1. Dy2TeS2 (Immm, #71): ML-r2SCAN, without spin-orbit coupling, over all directions conduction-band effective mass 0.49 m₀
2. Nd3AuO6 (neodymium gold oxide) (P-1, #2): ML-r2SCAN conduction-band effective mass 1.79 m₀
3. GdAtBr2 (C2/m): ML-r2SCAN+rVV10 conduction-band effective mass 13.2 m₀
4. Sr3AlP3 (strontium aluminum phosphide) (Cmce, #64): ML-r2SCAN+rVV10 conduction-band effective mass 0.55 m₀
5. LaBi(AsO4)2 (P21/m, #11): ML-r2SCAN conduction-band effective mass 1.20 m₀
6. BaBe3Se4 (barium beryllium selenide) (I-42m, #121): ML-r2SCAN+rVV10 conduction-band effective mass 0.47 m₀
7. BaBiO3 (barium bismuth oxide) (R-3, #148): ML-r2SCAN conduction-band effective mass 0.263 m₀
8. Cu(H3PO4)2(H2PO4)2 (P-1, #2): ML-r2SCAN+U conduction-band effective mass 39 m₀
9. Y2Zn3OF10 (P-3m1): ML-r2SCAN conduction-band effective mass 0.55 m₀
10. BaSrCdAsP (Cmc21): ML-r2SCAN+rVV10 conduction-band effective mass 0.232 m₀
11. Na5Al3V5B2F30 (C2/c): ML-r2SCAN+U conduction-band effective mass 0.71 m₀
12. RaSrZr2O6 (radium strontium zirconium oxide) (P4/mmm, #123): ML-r2SCAN conduction-band effective mass 0.56 m₀
13. HgCd3S4 (mercury cadmium sulfide) (P-43m, #215): ML-r2SCAN conduction-band effective mass 0.128 m₀
14. Ba2LaF7 (barium lanthanum fluoride) (P21/c, #14): ML-r2SCAN conduction-band effective mass 39 m₀
15. BaSr2Li4Be8O13 (P4/ncc, #130): ML-r2SCAN conduction-band effective mass 0.80 m₀
16. Cs2As5PS10 (P-1, #2): ML-r2SCAN+rVV10 conduction-band effective mass 2.09 m₀
17. K2CdNiF6 (Fm-3m): ML-r2SCAN+U conduction-band effective mass 0.52 m₀
18. Sr3Ca21Si8O8 (P1, #1): ML-r2SCAN+rVV10 conduction-band effective mass 0.39 m₀
19. InAl7Sb8 (P212121): ML-r2SCAN+rVV10 conduction-band effective mass 0.34 m₀
20. C10H10N4O6Ni (P21/c, #14): ML-r2SCAN+rVV10 conduction-band effective mass 5.1 m₀
21. Sr2BiSbO6 (Cccm, #66): ML-r2SCAN conduction-band effective mass 0.56 m₀
22. Cs2U2S5 (cesium uranium sulfide) (Cmce, #64): ML-r2SCAN+rVV10 conduction-band effective mass 9.6 m₀
23. NpAg2PbBr4F4 (P-1, #2): ML-r2SCAN conduction-band effective mass 30 m₀
24. TaNbCo2Sn2 (Pm): ML-r2SCAN conduction-band effective mass 0.80 m₀
25. CuNb3O8 (copper niobium oxide) (P21/m, #11): ML-r2SCAN+U conduction-band effective mass 2.59 m₀
26. Na3Li6NO3 (C2221, #20): ML-r2SCAN conduction-band effective mass 0.45 m₀
27. Sr2SiO4 (I4/mmm): ML-r2SCAN conduction-band effective mass 0.54 m₀
28. K2TlCrCl6 (potassium thallium chromium chloride) (P21/c, #14): ML-r2SCAN+U+rVV10 conduction-band effective mass 4.0 m₀
29. CSiO4 (I41/a): ML-r2SCAN conduction-band effective mass 1.02 m₀
30. Mg2Al2Se5 (magnesium aluminum selenide) (P-3m1, #164): ML-r2SCAN+rVV10 conduction-band effective mass 0.238 m₀
31. Rb2CaGeBr6 (Fm-3m, #225): ML-r2SCAN+rVV10 conduction-band effective mass 0.55 m₀
32. YGaTeO6 (P42nm, #102): ML-r2SCAN+rVV10 conduction-band effective mass 0.40 m₀